Approximate values from a learned model for real and hypothetical materials (not calculations)

When RbUO3I (P21/m) is calculated with ML-r2SCAN meta-GGA, the effective mass of electrons is 23.7 m_0. When BaSrFeWO6 (C2) is calculated with ML-r²SCAN+U, the effective mass of electrons is 2.13 m_0. We ran ML-r²SCAN+U on V7Sb3O24 (P1) and found that its effective mass of electrons is 6.8 m_0. When Bi2MgF12 (P-1) is calculated with ML-r²SCAN+rVV10, the effective mass of electrons is 1.01 m_0. When BaMgTe2O6 (Cmcm) is calculated with ML-r2SCAN meta-GGA, the effective mass of electrons is 1.54 m_0. We ran ML-r2SCAN meta-GGA on Ca2ScTaO6 (I-42d) and found that its effective mass of electrons is 1.00 m_0. We ran ML-r2SCAN meta-GGA on RbGdSeO4 (Cmcm) and found that its effective mass of electrons is 2.07 m_0. We ran ML-r²SCAN, without spin-orbit coupling on GeIH (R-3m) and found that its effective mass of electrons is 0.30 m_0. We ran ML-r2SCAN meta-GGA on Sc2Ga4O9 (P63/mcm) and found that its effective mass of electrons is 0.40 m_0. When Cu3Ga3SiSe8 (P-4) is calculated with ML-r²SCAN+rVV10, the effective mass of electrons is 0.156 m_0. When Cs2ThBr6 (Fm-3m) is calculated with ML-r²SCAN+rVV10, the effective mass of electrons is 8.6 m_0. When Ge24H16Mo3N4O9 (C2) is calculated with ML-r²SCAN+rVV10, the effective mass of electrons is 2.42 m_0. When Li8Bi2PdO10 (C2/m) is calculated with ML-r2SCAN meta-GGA, the effective mass of electrons is 0.90 m_0. When RbBaPuO4 (I4mm) is calculated with ML-r²SCAN+U, the effective mass of electrons is 9.5 m_0. When Sr2Ru3O8 (C2/m) is calculated with ML-r²SCAN+U, the effective mass of electrons is 7.5 m_0. When NaCa2ZrNpTl2F16 (P1) is calculated with ML-r2SCAN meta-GGA, the effective mass of electrons is 42 m_0. When Cu2Ge3O8 (C2/m) is calculated with ML-r²SCAN+U, the effective mass of electrons is 8.0 m_0. We ran ML-r²SCAN+U on Ca3CdFe2O7 (P4mm) and found that its effective mass of electrons is 4.2 m_0. We ran ML-r²SCAN+rVV10 on C10H26Cl2TlN6O8 (P-1) and found that its effective mass of electrons is 7.5 m_0. We ran ML-r²SCAN+rVV10 on Nd6Ge3Se14 (Pma2) and found that its effective mass of electrons is 0.53 m_0. When KBaCrF6 (P3m1) is calculated with ML-r²SCAN+U, the effective mass of electrons is 10.1 m_0. We ran ML-r²SCAN+rVV10 on Cs2Sc2PaS6 (C2/m) and found that its effective mass of electrons is 1.20 m_0. We ran ML-r2SCAN meta-GGA on Na5Be2Bi3F18 (P63) and found that its effective mass of electrons is 3.2 m_0. We ran ML-r2SCAN meta-GGA on Ag3TaI8 (C2/c) and found that its effective mass of electrons is 1.42 m_0. When Gd2VO6 (P212121) is calculated with ML-r2SCAN meta-GGA, the effective mass of electrons is 14.2 m_0. When LaPtTaO6 (Imm2) is calculated with ML-r2SCAN meta-GGA, the effective mass of electrons is 0.81 m_0. When ordered Cs0.75Na0.25Se2 (I-42m) is calculated with ML-r2SCAN meta-GGA, the effective mass of electrons is 1.13 m_0. When ZnFeCuNiF8 (P-31c) is calculated with ML-r2SCAN meta-GGA, the effective mass of electrons is 8.3 m_0. When Fr2La2NpS6 (C2/m) is calculated with ML-r²SCAN+rVV10, the effective mass of electrons is 8.8 m_0. When HgMg3S4 (Pmn21) is calculated with ML-r²SCAN+rVV10, the effective mass of electrons is 0.30 m_0. We ran ML-r²SCAN+rVV10 on NaGaBiSbSe4 (C2) and found that its effective mass of electrons is 0.276 m_0. We ran ML-r2SCAN meta-GGA on BaSr6As4Pt2O15 (P63/m) and found that its effective mass of electrons is 1.20 m_0.